crystal	space group	system	functional	remark	result
half-Heusler YNiSb	-	(110) surface, from the bulk band edges	ML-r2SCAN meta-GGA	-	VBM depth below vacuum 3.66 eV
amorphous HfO2 with a TiZr overlayer, with 2 O/nm² at the interface	-	-	ML-r2SCAN meta-GGA	a learned potential made the glass	unrelaxed work of adhesion 3.98 J m⁻²
CaHgTi2O6	Ama2	(100) surface	an ML model of the study of adsorption in HSE06 (starting from r2SCAN's structures)	-	E_ads of OH (HSE06) 1.73 eV
Bi3Y5O12	Ia-3d	-	ML-r2SCAN, quasi-harmonic to first order	-	direction-averaged linear expansion coefficient αL(300 K) computed with the r2SCAN functional 9.7 ppm/°C
CsBa4Mg6Sb5As2	P4/mmm	V_Sb	ML-DD-RSH-CAM	further charges may be stable	ε(0/-) − Ev 1.47 eV
In0.875Ga0.125As/ZnTe on Hg0.1875Mg0.8125Se(110)	-	-	ML-HSE06 + spin-orbit coupling	this method failed a lab check	valence band offset (In0.875Ga0.125As relative to ZnTe) 0.08 eV
NaSiBO4	I-4	-	ML-HSE06 hybrid DFT	without LO-TO splitting	maximum zone-center phonon frequency (no LO-TO splitting) 1125 cm⁻¹
Pd (111) on a matlockite-structured LaOCl (001) substrate	-	-	ML-r2SCAN+rVV10	this method failed a lab check	ideal work of separation (W_sep) 0.70 J m⁻²
amorphous Ni0.12Si0.79H0.09 (2.283 g/cc)	-	-	ML-r2SCAN meta-GGA	a learned potential made the glass	dielectric constant κ (static) 17.0
amorphous SiO2 with a SnV overlayer	-	-	ML-r2SCAN meta-GGA	a learned potential made the glass	unrelaxed work of adhesion 0.06 J m⁻²
Ag2NbF8	C2/m	-	ML-r2SCAN meta-GGA	-	B0 38.4 GPa
KSn2VF8	P-1	-	ML-HSE06 hybrid DFT	-	optical permittivity ε_opt 2.68
amorphous hafnium magnesium aluminum oxynitride (Mg/(Hf+Mg+Al) = 0.08, Al/(Hf+Mg+Al) = 0.05, N/(N+O) = 0.2)	-	-	ML-r2SCAN+rVV10	a learned potential made the glass	ΔE_form -3.24 eV per atom
vacancy-ordered double perovskite Cs2ZrCl6 (111) with a CaF2-type NiSi2 (110) overlayer	-	-	ML-r2SCAN+rVV10 with HSE06 band edges	this method failed a lab check	electron barrier height 1.71 eV
YCr6Ge6	I4/mmm	-	ML-r2SCAN meta-GGA	-	plasma energy ħω_p 1.73 eV
Sb2AsSe	P-3m1	(01-13) surface	ML-r2SCAN+rVV10	-	E_surf 0.43 J m⁻²